Surrogate-model predictions

Calculations on trigonal HfS2(0001) on top of orthorhombic Ag3PS4(010) with ML-r²SCAN+rVV10 yield an ideal work of separation of 0.27 J m⁻².

Calculations on cubic PaIr3(111) on top of hexagonal Ta3AlC2(0001) with ML-r²SCAN+rVV10 yield an ideal work of separation of 5.09 J m⁻².